Predictions of a model fitted to DFT for materials that may not exist (not simulated directly)

At the ML-DFT-r2SCAN level, ScZr₂SnC [P4/mmm] shows a transverse speed of sound of 3.24 km s⁻¹.

According to ML-DFT-r2SCAN, CrNiC [Pmn21] has a transverse speed of sound of 3.72 km s⁻¹.

According to ML-DFT-r2SCAN, PaZr₅N₆ [C2/m] has a transverse speed of sound of 4.12 km s⁻¹.

At the ML-DFT-r2SCAN level, zinc dicyanamide [Pnnm] shows a transverse speed of sound of 1.93 km s⁻¹.